The following values are all machine-learning estimates of the named functional's results, rather than calculations or measurements. Some random noise has been added.

If you need the binding energy (neutral pair relative to its separate neutral parts, positive if bound) for the first-neighbour pair formed by Mn occupying one Ge site and the Au interstitial in SiGe (F-43m), ML-predicted HSE06 gives 1.31 eV.
Our ML-predicted HSE06 estimate of the interstitial-to-cluster binding energy for a vacant site bordered by one Bi in substitutional positions in germanium with one Ag atom in an interstitial position attached (remark: all defects neutral) is about 3.1 eV.
Based on ML-predicted HSE06, the binding energy (cost of moving the two defects far apart, all species neutral) for the Te monovacancy in zinc-blende ZnTe after capturing an extra Pt atom between lattice sites is estimated at 2.7 eV.
For the As_Zn substitutional defect directly beside a single Al atom replacing Zn in zinc-blende ZnSe (remark: all defects neutral), ML-predicted HSE06 gives the defect-defect binding energy as 1.1 eV.
In this work, the association energy (energy released on pairing, with all species neutral) for SiGe containing a single P atom replacing Si and an extra F atom between lattice sites as nearest neighbours at the ML-predicted HSE06 level is 1.5 eV.
Within ML-predicted HSE06, the neutral complex binding energy for the Ni_i defect directly beside an interstitial Ti atom in rutile SnO2 comes to about 0.6 eV.
With the ML-predicted r2SCAN functional, the segregation energy (negative when the best interface site is more stable than a site inside the semiconductor) for an extra B atom between lattice sites at the interface between Nb3Ge and Ge(110) (remark: an idealized interface) works out to -3.3 eV.
